* PtPd16Mo2Ga3Mg3 (P-6m2, hexagonal): ML-DFT (r2SCAN) lowest plasmon energy 13 eV
* Pr2Sc2Bi2As (I4/mmm): ML-r2SCAN+rVV10 lowest plasmon energy 14 eV